| compound | symmetry | system | functional | remark | result |
|---|---|---|---|---|---|
| ZnS (110) [F-43m]/Te2SO7 (010) [Pmn21] stack | - | - | ML-r2SCAN+rVV10 | this method failed a lab check | ideal work of separation 0.22 J m⁻² |
| a-Ag0.21Se0.48S0.31 | - | - | ML-r2SCAN+rVV10 | a learned potential made the glass | gravimetric density 4.81 g/cc |
| RhNi8In2AlLa9 | No. 160 | (11-20) slab | ML-DFT (r2SCAN) | - | E_vac − E_F 2.80 eV |
| ThCe3Li4S8 | No. 166 | - | ML-DFT (r2SCAN) | - | estimated bandgap 0.00 eV |
| Y6Ca3SiOF26 | No. 123 | C atom occupying a Ca lattice site (C_Ca) | ML-DD-RSH-CAM | further charges may be stable | donor level (+/0) above E_v 5.61 eV |
| SnTi2ZrC | No. 123 | - | ML-hybrid DFT (HSE06) | - | estimated bandgap 0.00 eV |
| Co2HfSi2 | No. 139 | (1 0 1) slab | ML-DFT (r2SCAN) | - | E_vac − E_F 4.26 eV |
| W (110) [Im-3m] on top of Mg3Sb2 (0001) [P-3m1] | - | - | ML-r2SCAN+rVV10 with HSE06 band edges | this method failed a lab check | electron injection barrier -0.24 eV |
| amorphous SiO2/HfO2 with a mixed-oxide dipole layer (75% Sr, 25% Ga) | - | - | ML-DFT (r2SCAN) | a learned potential made the glass; this method failed a lab check; the HfO2 is largely crystalline | threshold-voltage change (ΔV_TH) -0.889 V |
| Sr (001)–antifluorite-structured Na2O (111) interface | - | - | ML-r2SCAN+rVV10 | this method failed a lab check | ideal work of separation 0.39 J m⁻² |
| Ba5Mo2N7 | P-1 | Mo and Ba on each other's sites, charge: 0 | ML-DFT (r2SCAN) | - | formation energy of a close antisite pair 5.75 eV |
| CrSi on O-terminated diamond(110) | - | - | ML-r2SCAN with HSE06 band edges | this method failed a lab check | electron injection barrier 3.32 eV |
| Cu (111) [Fm-3m]/MnBi (10-11) [P63/mmc] stack | - | - | ML-r2SCAN+rVV10 | this method failed a lab check | ideal work of separation 2.05 J m⁻² |
| monolayer SnS on NiTe2 | - | - | ML-r2SCAN+rVV10 with HSE06 band edges | this method failed a lab check | electron injection barrier 1.24 eV |
| amorphous ZrO2-Ta2O5-SrO (molar ratio 86.8:5.8:7.4) | - | - | ML-DFT (r2SCAN) | a learned potential made the glass | ε_s 22.7 |
| NpMnBaO5 | No. 15 | - | ML-r2SCAN+U | - | estimated bandgap 1.17 eV |